Zr2AsP [R3m]; ML-r²SCAN; predicted Eg 0.00 eV
film of YSi2(001) (I41/amd) on Ge(110) (Fd-3m), fit 4; ML-r2SCAN+rVV10 (remark: this method failed a lab check); ideal work of separation (W_sep) 1.65 J m-2
LaNiAl [Pnma]; ML-r²SCAN; room-temperature resistivity 92 uOhm cm
CaZnGe2O6 [C2/c], (010) facet, from the bulk band edges; ML-r²SCAN; valence band maximum below the vacuum level 7.44 eV
Ti4Sn4Au9Os3Ge4 [R3], (2-1-13) facet; ML-r2SCAN+rVV10; surface formation energy 1.45 J m-2
BaInGe2 [Pnma], (210) surface; ML-r²SCAN; adsorption energy of OH calculated with the r²SCAN functional -1.10 eV
amorphous Co53Ga7B34C6; ML-r²SCAN (remark: a learned potential made the glass); dens. 7.60 g/cm³
AlAs0.3125Sb0.6875–In0.5Al0.5As0.5P0.5 heterointerface on InP(001); ML-HSE06+SOC (remark: this method failed a lab check); band offset VBM(first layer) − VBM(second layer) 0.61 eV
Ag2CaSiS4 [I-42m], (001) facet; an ML model of the study of adsorption in HSE06+D4 (starting from r2SCAN's structures); S adsorption energy (HSE06+D4) 0.85 eV
In0.25Ga0.75As0.3125Sb0.6875/Al0.625Ga0.375As0.125Sb0.875 on InAs(001); ML-HSE06+SOC (remark: this method failed a lab check); band offset CBM(second layer) − CBM(first layer) 0.80 eV
PbTiO3–YInO3 heterointerface on AgTaO3(001); an ML model of a dielectric-dependent hybrid+SOC (remark: this method failed a lab check); band offset CBM(second layer) − CBM(first layer) 1.59 eV
Ga2B2Ge4TeS3 [R3m]; ML-r2SCAN+rVV10; modulus of rigidity (G) 35.4 GPa
MgSeO3 (magnesium selenite) [R-3], (01-12) facet; ML-r²SCAN; valence band maximum below the vacuum level 6.45 eV
SnSiSe3 [Cc], 300 K; ML-r2SCAN+rVV10; lattice thermal conductivity κ_pure of isotopically pure material 0.76 W/m-K
Zn0.5625Cd0.4375S0.4375Se0.5625–InP heterointerface on InP(001); ML-HSE06+SOC (remark: this method failed a lab check); band offset VBM(first layer) − VBM(second layer) -0.48 eV
amorphous Hf38Al27In24W11 oxide; ML-r2SCAN with HSE06's shift (remark: a learned potential made the glass; this method failed a lab check); predicted Tauc bandgap Eg 4.24 eV
KGaSb4 [Pnma]; ML-HSE06; predicted Eg 0.70 eV
HfTi3N4 [Pm-3m]; ML-r²SCAN; average linear thermal expansion coefficient at 300 K 7.8 ppm/°C
Ce4Hf2O [I4/mmm], (112) facet; ML-RPBE; ΔE_OH* (RPBE) -2.15 eV
Ga7AlP8 [F-43m], Al-site Sr (Sr(Al)); an ML model of the study of a defect (r2SCAN, against HSE06's band edges) (remark: further charges may be stable); defect formation enthalpy at mid-gap EF under the growth conditions most favourable to the defect 2.96 eV
Bi(0001) on top of TiSi-terminated Ti5Si3(10−11); ML-r2SCAN+rVV10 (remark: this method failed a lab check); separation work 1.47 J m-2
SrCeO3 [Pnma]; ML-HSE06; predicted Eg 4.25 eV
Pnma GaO2H(100) on R3c LiNbO3(11-20); ML-r2SCAN+rVV10 with HSE06 band edges; band offset VBM(film) − VBM(substrate) 0.05 eV
K2Pa3GaO10 [Pmm2]; ML-r2SCAN+rVV10; incompressibility 107 GPa